* Cs3KAs2P4 [I4], P vacancy: ML-r²SCAN+rVV10 with HSE06 band edges (remark: further charges may be stable) ε(+/0) − E_v 0.95 eV
* Br1 Ca16 Cl7 Nb8 O32 [P-1], F substituting for O (F_O): ML-HSE06 (remark: further charges may be stable) ε(+/0) − E_v 3.56 eV
* Mg1 P2 Si1 [I-42d], P on the Si site (P_Si): ML-HSE06 (remark: further charges may be stable) ε(+/0) − E_v 1.89 eV
* tetragonal Ra3(PO4)2 [I4/mcm, tetragonal], radium-site yttrium: ML-r²SCAN with HSE06 band edges (remark: further charges may be stable) ε(+/0) − E_v 5.63 eV
* As7 Ga8 P2 Sb3 Sr6 [Pc], native P interstitial (P_i): ML-r²SCAN+rVV10 with HSE06 band edges (remark: further charges may be stable) ε(+/0) − E_v 0.16 eV
* Ag2 Ge1 Hg1 S4 [Pc], La substituting for Hg (La_Hg): ML-HSE06 (remark: further charges may be stable) ε(+/0) − E_v 1.54 eV
* Cu1 Fe3 O4 [Cm], N substituting for O (N_O): ML-r²SCAN with HSE06 band edges (remark: further charges may be stable) ε(+/0) − E_v 0.24 eV
* Ba2 Ge1 Se4 [Ama2], Li substituting for Ba (Li_Ba): ML-DD-RSH-CAM (remark: further charges may be stable) ε(+/0) − E_v 0.49 eV
* Cr1 Cs2 Cu1 S4 [P1], P substituting for Cr (P_Cr): ML-r²SCAN+rVV10 with HSE06 band edges (remark: further charges may be stable) ε(+/0) − E_v 0.69 eV
* ZnGa3ON3 [P1], Al on Zn's site: ML-r²SCAN with HSE06 band edges (remark: further charges may be stable) ε(+/0) − E_v 2.60 eV
* La2CuAlSe5 [Cmc21], Co on Cu's site: ML-r²SCAN+rVV10 with HSE06 band edges (remark: further charges may be stable) ε(+/0) − E_v 0.95 eV
* Ag2GeTe3 [P21/c], interstitial Ag: ML-r²SCAN with HSE06 band edges (remark: further charges may be stable) ε(+/0) − E_v 0.71 eV
* Nb4 O18 Sn1 Sr6 [R-3m], S substituting for O (S_O): ML-HSE06 (remark: further charges may be stable) ε(+/0) − E_v 1.56 eV
* O6 Ru1 Se2 [Pa-3], native O interstitial (O_i): ML-DD-RSH-CAM (remark: further charges may be stable) ε(+/0) − E_v 1.65 eV
* KClO2 [Cmcm], F on O's site: ML-r²SCAN+rVV10 with HSE06 band edges (remark: further charges may be stable) ε(+/0) − E_v 1.34 eV
* Cu2 Se4 Sn1 Zn1 [I-4], Al substituting for Zn (Al_Zn): ML-r²SCAN with HSE06 band edges (remark: further charges may be stable) ε(+/0) − E_v 0.80 eV
* Hf1 Mg4 O8 Ti1 [R32], native O interstitial (O_i): ML-r²SCAN with HSE06 band edges (remark: further charges may be stable) ε(+/0) − E_v 1.21 eV
* Ba2Sr2P2O [P31m], interstitial O: ML-HSE06 (remark: further charges may be stable) ε(+/0) − E_v 0.19 eV
* Fe1 Se2 [Pnnm], Br substituting for Se (Br_Se): ML-r²SCAN with HSE06 band edges (remark: further charges may be stable) ε(+/0) − E_v 0.83 eV
* Mo2 Na2 O7 [P-1], missing O atom (v_O): ML-HSE06 (remark: further charges may be stable) ε(+/0) − E_v 4.07 eV
* Cd1 Te1 [P6422], F substituting for Te (F_Te): ML-r²SCAN+rVV10 with HSE06 band edges (remark: further charges may be stable) ε(+/0) − E_v 0.91 eV
* B3 Be3 F4 Li1 O9 Sr3 [R3m], missing F atom (v_F): ML-DD-RSH-CAM (remark: further charges may be stable) ε(+/0) − E_v 7.26 eV
* Ag1 S2 Sc1 [Fd-3m], missing S atom (v_S): ML-DD-RSH-CAM (remark: further charges may be stable) ε(+/0) − E_v 1.39 eV
* SrThV2O8 [I-4m2], interstitial O: ML-HSE06 (remark: further charges may be stable) ε(+/0) − E_v 1.09 eV